Machine-learning estimates, not calculations

1. Ga1 In1 O4 Zn1 (P2/m), nearest-neighbor Sn(Zn)–K(Ga) pair, ordered alloy phase: ML-predicted HSE06 (remark: shallow levels aren't counted) (+/0) donor level above the valence band 0.73 eV